Wherever a method is named below, the value is a machine-learned estimate of what it would give, not a calculation or measurement. Some random noise has been added.

If surrogate HSE06 is used for the Ta-on-Si substitution next to one Cu atom in an interstitial position in SiC (F-43m), the resulting neutral-pair binding energy is about 0.6 eV.
Modelling one Cd atom in place of a host Hf atom paired with interstitial Ti at nearest-neighbour distance in HfZrO4 (Pc) (remark: all defects neutral) with surrogate HSE06, one finds that the defect-pair binding energy is 5.9 eV.
Estimated neutral-pair binding energy for the W_Ga substitutional defect immediately neighbouring one Cr atom in an interstitial position in β-Ga2O3 (surrogate HSE06): about 0.75 eV.
The predicted binding energy (cost of moving the two defects far apart, all species neutral) for Ni at an interstitial site with one Au atom in place of a host B atom as its nearest neighbour in BN (P63/mmc), using surrogate HSE06, is 5.3 eV.
Surrogate HSE06 | an extra Au atom between lattice sites adjacent to a single Te atom replacing O in quartz-type GeO2 | binding energy (drop in energy from two distant neutral defects to one neutral pair) | 0.1 eV
Surrogate HSE06 puts the binding energy (cost of moving the two defects far apart, all species neutral) for a single S interstitial next to substitutional Bi on the Si site in 3C-SiC at 1.6 eV.
The binding energy (energy released when two neutral defects form a neutral pair) for an extra F atom between lattice sites as a nearest neighbour of one Ge atom in place of a host Cd atom in CdTe (F-43m), according to surrogate HSE06, is about 1.5 eV.
Here the pair dissociation energy (energy needed to split the neutral pair into isolated neutral defects) for a vacant B site and substitutional Nb on the B site side by side in cubic BN is given by surrogate HSE06 as 6.5 eV.
Note on an interstitial Au atom next to the Co interstitial in monoclinic HfO2: pairing energy (isolated neutral defects minus neutral pair, positive if bound) with surrogate HSE06 is 2.5 eV.
Our surrogate HSE06 estimate of the pair binding energy (neutral charge states, negative if unbound) for the P-on-O substitution paired with the Ni_Sr substitutional defect at nearest-neighbour distance in SrTiO3 is 4.02 eV.
The surrogate HSE06 functional places the pair binding strength (energy by which the neutral pair lies below its separate neutral constituents) for the first-neighbour pair formed by the Pd interstitial and the Cr_i defect in zinc-blende GaAs at 0.9 eV.
System: the N_i defect next to Br substituting for Sb in zinc-blende GaSb; functional: surrogate HSE06; binding energy (separated minus paired, all defects neutral): 1.3 eV.
Estimated defect-pair binding energy (all species neutral, positive for attraction) for the nearest-neighbour configuration of Mg occupying one Si site and N occupying one C site in SiC (F-43m) (surrogate HSE06): 3.32 eV.
The surrogate HSE06 data give the neutral-pair binding energy (positive when the pair is more stable than its separate neutral parts) for the Hf_i defect and substitutional La on the In site on neighbouring sites in InGaZnO4 (P2/m) as 0.3 eV.
Property: binding energy (neutral pair relative to its separate neutral parts, positive if bound); system: a defect pair in ZnTe (F-43m) with P occupying one Te site next to O substituting for Te; surrogate HSE06 value: about 0.2 eV.
Result for ZnS (F-43m) containing the S monovacancy and H at a site normally held by S as nearest neighbours (remark: all defects neutral), surrogate HSE06 level, pair binding energy: 2.7 eV.
Our surrogate HSE06 estimate of the binding energy (drop in energy from two distant neutral defects to one neutral pair) for a vacancy left by a missing O atom directly beside F occupying one O site in wurtzite BeO is -0.49 eV.
The defect-pair binding energy obtained with surrogate HSE06 for a vacancy left by a missing S atom as a nearest neighbour of Cd at a site normally held by W in bulk 2H-WS2 (remark: all defects neutral) is 1.3 eV.
